Surrogate-model predictions

Formula & Method & Remark & Work of separation (WoS) [J/m²] \\
\hline
Im-3m Mo(100) on Pm-3n V3Sb(100) & ML-r²SCAN+rVV10 & - & 4.95 \\
NiAs(10$\bar{1}$1) (P6$_3$/mmc)/Pb$_3$O$_4$(110) (Pbam) junction & ML-r²SCAN+rVV10 & this method failed a lab check: work of separation & 1.32 \\
LaGaO$_3$(001) (Pnma)/ScPdSb(110) (F$\bar{4}$3m) junction & ML-r²SCAN+rVV10 & - & 1.66 \\
Be(0001) (P6$_3$/mmc)/Cu$_3$Au(111) (Pm$\bar{3}$m) junction & ML-r²SCAN+rVV10 & - & 3.2 \\
Ag(110) (Fm$\bar{3}$m)/CuAlSe$_2$(101) (I$\bar{4}$2d) junction & ML-r²SCAN+rVV10 & this method failed a lab check: work of separation & 0.93 \\
GaSb(100) (F$\bar{4}$3m)/Ba$_2$In$_2$O$_5$(100) (Ima2) junction & ML-r²SCAN+rVV10 & - & 2.95 \\
Bi$_4$Se$_3$(0001) (R$\bar{3}$m)/VB$_2$(10$\bar{1}$1) (P6/mmm) junction & ML-r²SCAN+rVV10 & - & 0.78 \\
YF$_3$(101) (Pnma)/YOF(0001) (R$\bar{3}$m) junction & ML-r²SCAN+rVV10 & - & 0.82 \\